Output of a DFT surrogate for real and hypothetical materials

When BaCrHfO6(1 0 -2) in Pc (from the bulk band edges) is calculated with ML-HSE, the ionization potential is 7.70 eV.
When B3LaMoO7(0 0 1) in Cmme (from the bulk band edges) is calculated with ML-r²SCAN+U, the ionization potential is 5.50 eV.
When a-Al79Sb10Se11 (at.%) is calculated with ML-r²SCAN+rVV10 (remark: a learned potential made the glass), the Young's modulus is 70 GPa.
When NiPd3Se6 in R3 is calculated with ML-r²SCAN+rVV10, the plasma frequency is 2.56 eV.